Surrogate-model predictions

According to ML-HSE06, Ca on Zr's site next to interstitial O in HfZrO4 [Pc] (an ordered alloy) has a binding energy of the pair in charge state -4 of 0.01 eV. According to ML-HSE06, the Na interstitial as a nearest neighbour of Al on the Ge sublattice in α-quartz GeO2 [P3121] has a pair binding energy (Al_Ge(-1) + Na_i(+1) → Al_Ge–Na_i(0)) of 0.99 eV. According to ML-HSE06, Se occupying one O site directly beside a single O vacancy in monoclinic ZrO2 has a complex binding energy, Se_O(+2) + v_O(+2) → Se_O–v_O(+4) of 0.3 eV. According to estimated HSE06, substitutional O on the Hf site in the first coordination shell of Nb occupying one Hf site in monoclinic HfO2 has a charge-conserving binding energy for Nb_Hf(+1) + O_Hf(-1) → Nb_Hf–O_Hf(0) of 0.63 eV. At the estimated HSE06 level, B substituting for Si directly beside one N atom in place of a host Si atom in zinc-blende SiGe [F-43m] (an ordered alloy) shows a charge-conserving binding energy for B_Si(-1) + N_Si(0) → B_Si–N_Si(-1) of 0.05 eV. At the ML-HSE06 level, the Ca_Al-Se_O complex in theta-Al2O3 [C2/m] shows a pair binding energy at total charge -1 of 0.08 eV. According to estimated HSE06, B on C's site next to Si on C's site in C [Fd-3m] has a binding energy when E_F lies at the valence band's top of 0.58 eV. At the estimated HSE06 level, an extra Cu atom between lattice sites next to the Co interstitial in c-Si shows a E_B (neutral) of 0.64 eV. At the surrogate HSE06 level, W in place of one Ga atom next to an O atom at an interstitial site in wurtzite GaN [P63mc] shows a pair binding energy (W_Ga(0) + O_i(0) → W_Ga–O_i(0)) of 2.24 eV. According to estimated HSE06, Sb on the C sublattice and a single C atom replacing Si side by side in 4H-SiC has a binding energy (positive if they attract) (between neutral defects) of 1.78 eV. At the ML-predicted HSE06 level, Li on Zn's site next to interstitial Cu in sphalerite ZnSe shows a binding energy (positive if they attract) (Fermi level at mid-gap) of 0.71 eV. According to ML-estimated HSE06, the 1NN complex of Nb occupying one Zn site with substitutional B on the Zn site in InGaZnO4 [P2/m] (an ordered alloy) has a binding energy of the neutral pair of -0.03 eV.